Estimated by a model fitted to DFT

Calculations on a cubic CsCl(100)/cubic SrTiO3(100) stack with ML-predicted r2SCAN+rVV10 yield a work of interfacial separation of 0.47 J/m^2.
With ML-predicted r2SCAN+rVV10, we obtain for a cubic CoGa(110)/cubic Si(110) stack (remark: this method failed a lab check: work of separation) a work of interfacial separation of 2.75 J/m^2.
Calculations on Fe(110)/TaN-terminated TaN(0001) (ε-TaN type) with ML-predicted r2SCAN+rVV10 (remark: this method has passed no lab check, and failed one on pairs that react) yield a work of separation (WoS) of 3.14 J/m^2.
With ML-predicted r2SCAN+rVV10, we obtain for a fcc Pt(111)/tetragonal Ba2OTe(001) stack (remark: this method failed a lab check: work of separation) a work of interfacial separation of 1.33 J/m^2.
Calculations on a hexagonal PdTe(10-10)/fcc Rh(111) stack with ML-predicted r2SCAN+rVV10 yield a work of interfacial separation of 2.34 J/m^2.
Calculations on P63mc CdSe(0001)A on R-3m SnSb2Te4(0001) with ML-predicted r2SCAN+rVV10 yield a work of interfacial separation of 0.21 J/m^2.
With ML-predicted r2SCAN+rVV10, we obtain for a cubic TaC(100)/pyrochlore Bi2Ir2O7(100) stack a work of interfacial separation of 2.11 J/m^2.
With ML-predicted r2SCAN+rVV10, we obtain for Cmcm LaRh(111) on P42/mnm GeO2(110) (remark: this method failed a lab check: work of separation) a work of interfacial separation of 2.24 J/m^2.
With ML-predicted r2SCAN+rVV10, we obtain for Pm-3n V3Si(100) on Immm Nb3B4(001) a work of interfacial separation of 5.21 J/m^2.
Calculations on a cubic LuMg(100)/orthorhombic RuP2(101) stack with ML-predicted r2SCAN+rVV10 (remark: this method failed a lab check: work of separation) yield a work of interfacial separation of 3.79 J/m^2.
Calculations on a MoSi2-type TaNi2(001)/orthorhombic AuSn4(110) stack with ML-predicted r2SCAN+rVV10 yield a work of interfacial separation of 2.97 J/m^2.
With ML-predicted r2SCAN+rVV10, we obtain for an orthorhombic Ti6Ge5(110)/trigonal Ti6O(10-10) stack a work of interfacial separation of 3.92 J/m^2.
With ML-predicted r2SCAN+rVV10, we obtain for a hexagonal Ta4AlC3(0001)/fcc Cu(111) stack a work of interfacial separation of 4.33 J/m^2.
Calculations on I4/m Nb5Se4(110) on Pm-3n Nb3Ge(110) with ML-predicted r2SCAN+rVV10 yield a work of interfacial separation of 2.59 J/m^2.
Calculations on Fm-3m Au(110) on Pm-3m Ni3Si(110) with ML-predicted r2SCAN+rVV10 yield a work of interfacial separation of 3.52 J/m^2.
With ML-predicted r2SCAN+rVV10, we obtain for In(101) on WSi2(110) (molybdenum disilicide structure) (remark: this method has passed no lab check, and failed one on pairs that react) a work of separation (WoS) of 1.79 J/m^2.